Predictions of a model fitted to DFT for possibly hypothetical materials (not calculations):

Calculations on orthorhombic Ca4Gd3Ni2O12 (Pbam) with ML-DFT-r2SCAN (remark: without LO-TO splitting) yield a maximum zone-center phonon frequency (no LO-TO splitting) of 658 cm^-1.
With ML-DFT-r2SCAN, we obtain for rhombohedral RbKSnO3 (R-3) an electronic part of the relative permittivity (εel) of 2.91.
With ML-r²SCAN+rVV10 with HSE06 band edges, we obtain for a PdSi(101)/FeSe2(001) Schottky contact (remark: this method failed a lab check) an n-type Schottky barrier height of 1.11 eV.
With ML-r²SCAN+rVV10, we obtain for amorphous Ti67Y17Sc16 oxide (remark: a learned potential made the glass) an elastic modulus of 126 GPa.